Learned estimates of DFT results for real and hypothetical materials (not simulated directly):

melt-quenched amorphous 67HfO2·28.3SiO2·4.7Al2O3 by ML-r2SCAN+rVV10 (remark: a learned potential made the glass) → ρ 7.0 g cm⁻³
melt-quenched amorphous 67MgO·33HfO2 by ML-r2SCAN+rVV10 (remark: a learned potential made the glass) → ρ 5.8 g cm⁻³